Within ML-r²SCAN, TiFeB4 [P6/mmm] is found to have an elastic constant C33 of 406 GPa. Mg2CoSn2 [R32, #155] was studied in ML-r²SCAN, where its elastic constant C33 equals 106 GPa. Mg3TeO6 [P21/c, #14] was studied in ML-r²SCAN, where its elastic constant C33 equals 263 GPa. Within ML-r²SCAN, La2CF [P2/m] is found to have an elastic constant C33 of 109 GPa. Nd(SeO4)(OH) [P21/c, #14] was studied in ML-r²SCAN, where its elastic constant C33 equals 118 GPa. Within ML-r²SCAN, TbEuBe2Ni8 [P6/mmm, #191] is found to have an elastic constant C33 of 264 GPa. Ba2YAlS5 [R-3, #148] was studied in ML-r2SCAN+rVV10 and r2SCAN, where its elastic constant C33 equals 79 GPa. Cu5Ga [Cmmm, #65] was studied in ML-r²SCAN, where its elastic constant C33 equals 193 GPa.